# Estimates from a network trained on simulations for real and hypothetical materials

ML-DFT-r2SCAN run on ordered Ba₀.₅Ca₀.₅Ag₂ [Immm] finished: ρ·λ = 21.3 ×10⁻¹⁶ Ω m²
ML-DFT-r2SCAN run on In-Zn-Sn compound InZn₁₄Sn [P4̄n2] finished: ρ·λ = 11.5 ×10⁻¹⁶ Ω m²